{"formula": "amorphous SiAlOx (Si:Al = 96:4)", "xc": "ML-HSE06", "remark": "a learned potential made the glass", "estimated gap with tail states [eV]": 6.26}
{"formula": "amorphous Si13Sb22Te65", "xc": "ML-HSE06", "remark": "a learned potential made the glass", "estimated gap without tail states [eV]": 1.45}
{"formula": "amorphous Al0.4La0.3Ge0.22Ta0.08Ox", "xc": "ML-r²SCAN", "remark": "a learned potential made the glass", "estimated gap with tail states [eV]": 4.14}
{"formula": "amorphous Ga–Ge–Si–Te (8 at.% Ga, 22 at.% Ge, 14 at.% Si and 56 at.% Te)", "xc": "ML-r²SCAN+D3", "remark": "a learned potential made the glass", "estimated gap without tail states [eV]": 1.13}
{"formula": "amorphous Si52La26Ta22 oxide", "xc": "ML-HSE06", "remark": "a learned potential made the glass", "estimated gap with tail states [eV]": 5.38}
{"formula": "amorphous Si–As–Se–S (10 at.% Si, 38 at.% As, 47 at.% Se and 5 at.% S)", "xc": "ML-HSE06", "remark": "a learned potential made the glass", "estimated gap without tail states [eV]": 2.34}
{"formula": "amorphous Si–As–Sb–Se (10 at.% Si, 37 at.% As, 13 at.% Sb and 40 at.% Se)", "xc": "ML-r²SCAN+D3", "remark": "a learned potential made the glass", "estimated gap without tail states [eV]": 1.59}
{"formula": "amorphous silicon scandium oxynitride (Si0.76Sc0.24O1.637N0.162)", "xc": "ML-HSE06", "remark": "a learned potential made the glass", "estimated gap with tail states [eV]": 4.87}
{"formula": "amorphous Si0.48Y0.26La0.14Sc0.12Ox", "xc": "ML-r²SCAN", "remark": "a learned potential made the glass", "estimated gap with tail states [eV]": 4.53}
{"formula": "amorphous Si0.69Al0.22Y0.09Ox", "xc": "ML-r²SCAN", "remark": "a learned potential made the glass", "estimated gap with tail states [eV]": 4.75}
{"formula": "amorphous La0.62Y0.21Si0.17Ox", "xc": "ML-HSE06", "remark": "a learned potential made the glass", "estimated gap with tail states [eV]": 5.08}
{"formula": "amorphous Ge–Se (24 at.% Ge and 76 at.% Se)", "xc": "ML-r²SCAN+D3", "remark": "a learned potential made the glass", "estimated gap without tail states [eV]": 1.78}
{"formula": "amorphous Ge–As–Se–S (7 at.% Ge, 37 at.% As, 47 at.% Se and 9 at.% S)", "xc": "ML-HSE06", "remark": "a learned potential made the glass", "estimated gap without tail states [eV]": 2.26}
{"formula": "amorphous Si–As–Se (13 at.% Si, 20 at.% As and 67 at.% Se)", "xc": "ML-r²SCAN+D3", "remark": "a learned potential made the glass", "estimated gap without tail states [eV]": 1.91}
{"formula": "amorphous lanthanum silicon oxynitride (La0.57Si0.43O1.378N0.224)", "xc": "ML-HSE06", "remark": "a learned potential made the glass", "estimated gap with tail states [eV]": 4.60}
{"formula": "amorphous Al0.36Si0.34Mg0.3Ox", "xc": "ML-r²SCAN", "remark": "a learned potential made the glass", "estimated gap with tail states [eV]": 4.18}